According to ML-r2SCAN meta-GGA, Cr₅C₄N (#38) has an E_coh per atom of 5.44 eV/atom. At the ML-r2SCAN meta-GGA level, La8Zn5Cd5P2 (P-43m) shows an E_coh per atom of 3.15 eV/atom. At the ML-r2SCAN meta-GGA level, Gd2MnReO6 (P21/c) shows an E_coh per atom of 6.35 eV/atom. According to ML-r2SCAN+rVV10, GaPd₃ (#221) has an E_coh per atom of 4.45 eV/atom. At the ML-r2SCAN meta-GGA level, Ru₃Mo (#10) shows an E_coh per atom of 6.16 eV/atom. At the ML-r2SCAN meta-GGA level, La₂Ni₄PtGe₃ (#115) shows an E_coh per atom of 5.03 eV/atom. At the ML-r2SCAN meta-GGA level, In₂RuO₆ (#150) shows an E_coh per atom of 4.49 eV/atom. At the ML-r2SCAN meta-GGA level, BaOs₂Sb₂ (#139) shows an E_coh per atom of 4.80 eV/atom. At the ML-r2SCAN meta-GGA level, Ca₇Ta₈O₂₄ (#6) shows an E_coh per atom of 6.92 eV/atom. According to ML-r2SCAN meta-GGA, Y2Mg2ZnCu4Au (Imm2) has an E_coh per atom of 3.50 eV/atom. At the ML-r2SCAN meta-GGA level, MnCoIrSn (#123) shows an E_coh per atom of 4.82 eV/atom. According to ML-r2SCAN+rVV10, Sr₁₄CdTe₇Se₈ (#82) has an E_coh per atom of 4.30 eV/atom. According to ML-r2SCAN meta-GGA, TcVSe2AlGe (C2) has an E_coh per atom of 4.50 eV/atom. According to ML-r2SCAN meta-GGA, Pb4SiP (P4/mcc) has an E_coh per atom of 3.02 eV/atom. According to ML-r2SCAN meta-GGA, AgIn2AlF6 (I4/mmm) has an E_coh per atom of 4.16 eV/atom. According to ML-r2SCAN meta-GGA, CaPuZn₂Co₂Pt₂ (#113) has an E_coh per atom of 4.11 eV/atom. At the ML-r2SCAN meta-GGA level, LiFeSe₂ (#70) shows an E_coh per atom of 3.57 eV/atom. At the ML-r2SCAN meta-GGA level, Nd₄Cd₂₀TeSe₃S₂₂ (#63) shows an E_coh per atom of 3.32 eV/atom. At the ML-r2SCAN meta-GGA level, P₈InTe₂ (#12) shows an E_coh per atom of 3.13 eV/atom. According to ML-r2SCAN meta-GGA, Zn3SnIr8Pt8Rh24 (P1) has an E_coh per atom of 5.57 eV/atom. At the ML-r2SCAN+rVV10 level, zinc diselenite (ZnSe₂O₅) (#60) shows an E_coh per atom of 3.76 eV/atom. At the ML-r2SCAN+rVV10 level, Ba₂Al₆O₁₁ (#58) shows an E_coh per atom of 6.46 eV/atom. According to ML-r2SCAN meta-GGA, ZnTi(AsO₄)₂ (#12) has an E_coh per atom of 4.74 eV/atom. At the ML-r2SCAN meta-GGA level, trifluoroarsine (AsF₃) (#14) shows an E_coh per atom of 3.66 eV/atom. According to ML-r2SCAN+rVV10, YCuS (#62) has an E_coh per atom of 5.27 eV/atom. According to ML-r2SCAN meta-GGA, Si₂AlGe (#14) has an E_coh per atom of 4.19 eV/atom. At the ML-r2SCAN meta-GGA level, RhMnNi (#74) shows an E_coh per atom of 4.65 eV/atom. According to ML-r2SCAN meta-GGA, Ti₄Ir₂InSi (#187) has an E_coh per atom of 5.74 eV/atom. According to ML-r2SCAN meta-GGA, Pt2Ag2Au5 (P-1) has an E_coh per atom of 3.82 eV/atom. At the ML-r2SCAN meta-GGA level, Na2Sn2S3 (I213) shows an E_coh per atom of 3.29 eV/atom. According to ML-r2SCAN meta-GGA, Ag₂SnS₂Se (#36) has an E_coh per atom of 3.20 eV/atom. According to ML-r2SCAN meta-GGA, Ba₂FeCuGa₄ (#38) has an E_coh per atom of 3.30 eV/atom.